Approximate values: calculated results with some random noise added.

Evaluating the conduction offset (film less substrate) for the Cu2ZnSiTe4(110)/Cs2PtCl6(110) interface with approximate r2SCAN+rVV10 with HSE06 band edges gives 0.22 eV.
According to approximate r2SCAN+rVV10 with HSE06 band edges, the conduction offset (film less substrate) for P-3m1 HfS2(0001) on Fm-3m K2Pt(111) equals -0.87 eV.
For the La2SiO5(100)/Ca2ZnN2(001) interface, the approximate r2SCAN+rVV10 with HSE06 band edges conduction offset (film less substrate) is 1.82 eV.
For the conduction offset (film less substrate) of the CaGe2O5(010)/K2Pt(111) interface, approximate r2SCAN+rVV10 with HSE06 band edges yields -0.76 eV.
In approximate r2SCAN+rVV10 with HSE06 band edges, the conduction offset (film less substrate) associated with P21/c TaON(100) on Fm-3m ZrO2(110) is about -2.61 eV.
We consider the SnSb2Te4(0001)/Te(10-10) interface, for which the approximate r2SCAN+rVV10 with HSE06 band edges conduction offset (film less substrate) is -0.7 eV.
The approximate r2SCAN+rVV10 with HSE06 band edges functional places the conduction offset (film less substrate) for the BiNbO4(010)/Al6Ge5(10-11) interface at about 0.31 eV.
